Output of a DFT surrogate for real and hypothetical materials:

When BaMnTeO6 (No. 193) is calculated with ML-HSE06, the ε_∞ is 3.73. When InBr3(12-32) (No. 167) (from the bulk band edges) is calculated with ML-r²SCAN, the ionization energy is 7.69 eV. We ran ML-r²SCAN on O dissolved in Al at 500 K and found that its intergranular segregation free energy is -0.34 eV. We ran ML-r2SCAN+rVV10 on Fe(110) on a Nb2C(0001) substrate (remark: this method failed a lab check) and found that its interfacial cleavage energy is 5.09 J/m^2. When neutral V(Se) in SiGe35Te9Se28 (No. 6) (Se-rich limit) is calculated with ML-r2SCAN+rVV10, the energy of formation is 1.72 eV. We ran ML-r2SCAN+rVV10 with HSE06 band edges on a film of Co2Al9(101) (P21/c) on K2Te(111) (Fm-3m) (remark: this method failed a lab check) and found that its n-type SBH is 0.50 eV. When C4Ga3Sn2 (No. 15) is calculated with ML-r²SCAN, the E_f is 0.15 eV/atom. We ran ML-r²SCAN on HfRu5Au2 (No. 42) and found that its E_f is -0.09 eV/atom. We ran ML-r2SCAN+rVV10 on BaCu2O2(100) (I41/amd) with a Pd(111) (Fm-3m) overlayer (remark: this method failed a lab check) and found that its work of separation (WoS) is 1.61 J/m^2. When Y3CuGe2 (No. 62) is calculated with ML-r2SCAN, quasi-harmonic to first order, the mean linear thermal expansion coefficient at 300 K from r2SCAN is 11.4 ×10⁻⁶ K⁻¹. We ran ML-RPBE on ScPtSi(101) (No. 62) and found that its ΔE_H (RPBE) is -0.38 eV. We ran ML-r2SCAN+U on P2O5 (No. 113) and found that its static dielectric constant is 5.92. When Ge2Te5W3S3 (No. 25) is calculated with ML-r2SCAN+rVV10, the E_f is -0.32 eV/atom. When Ba2Zn15Al2 (No. 166) is calculated with ML-r²SCAN, the estimated VBM–CBM gap is 0.00 eV. We ran ML-r²SCAN on K3Cu3Sb2Ir2 (No. 69) and found that its E_f is -0.12 eV/atom. We ran ML-HSE06, on the structure from r2SCAN+U on tavorite LiFe(PO4)(OH) and found that its ε_∞ is 3.27. When a RhSn/6H-SiC(0001) stack is calculated with ML-r²SCAN, the interfacial energy γ is 1.33 J/m^2. We ran ML-HSE06 on BeAlBS4 (No. 82) and found that its ε_∞ is 5.03. When a-ZrO2 with an Al3Ni metal gate is calculated with ML-r²SCAN (remark: a learned potential made the glass; this method failed a lab check), the effective work function (EWF) is 3.62 eV. When Si0.59375Ge0.375Sn0.03125/Ge0.21875Si0.78125 grown on Si(001) is calculated with ML-HSE06 + spin-orbit coupling (remark: this method failed a lab check), the ΔE_c (second layer relative to the first layer) is -0.05 eV. We ran ML-r2SCAN+rVV10 on Na13Hg2(01-1) (No. 2) and found that its work function Φ is 2.75 eV. When (Y0.43Al0.35La0.22)2O3 glass is calculated with ML-r2SCAN+rVV10 (remark: a learned potential made the glass), the energy of formation ΔE_f is -3.62 eV/atom. We ran ML-r2SCAN with HSE06 band edges on Al(Ge) in MgGa2GeN4 (No. 121) (growth conditions giving the lowest defect formation energy) (remark: further charges may be stable) and found that its formation energy (E_F = E_g/2) is 0.87 eV. We ran ML-r2SCAN on a learned potential's paths on Cu migration by the vacancy mechanism in HoMn2Cu21Au3 (Cmmm) (path: the easiest) and found that its migration energy is 0.70 eV.